Mn3Ti3NO3 (001) surface (P42/nmc, tetragonal) by ML-DFT-r2SCAN -> work function 3.01 eV
Rh2AcGe2 (10-1) surface (P21/c, monoclinic) by ML-DFT-r2SCAN -> work function 3.43 eV
Rh5Pb3 (Pbam), (110) surface by ML-r2SCAN+rVV10 -> work function 4.32 eV
YAs (100) surface (Fm-3m, cubic) by ML-DFT-r2SCAN -> work function 4.01 eV
Bi2FeTe5 (C2/m), (001) surface by ML-r2SCAN+rVV10 -> work function 4.85 eV
Mo4Ti3Zr6N9 (103) surface (Imma, orthorhombic) by ML-DFT-r2SCAN -> work function 3.10 eV
Zr2W3Rh (Pmma), (111) surface by ML-DFT-r2SCAN -> work function 3.89 eV
VHf2S4 (100) surface (C2/m, monoclinic) by ML-DFT-r2SCAN -> work function 3.59 eV